Surrogate-model predictions for real and hypothetical materials (not calculations):

crystal, symmetry, system, functional, remark, result
orthorhombic Ca3Pt5, "Ibam, orthorhombic", "neutral Ca vacancy, Ca-rich growth conditions", ML-DFT (r2SCAN), -, defect formation energy 3.3 eV
BiOF (001) deposited on MgF2 (110), -, -, ML-r2SCAN+rVV10 with HSE06 band edges, -, VBM of BiOF relative to MgF2 2.4 eV
In0.625Ga0.375As0.875Sb0.125/InP interface on InP(110), -, -, ML-HSE06 with spin–orbit coupling, this method failed a lab check, CBM of InP relative to In0.625Ga0.375As0.875Sb0.125 0.3 eV
triclinic Gd4Mn3NpO15, "P-1, triclinic", "Gd on the Mn site, in the growth regime where the defect forms most readily", ML-r2SCAN+rVV10 with HSE06 band edges, further charges may be stable, midgap formation energy 2.9 eV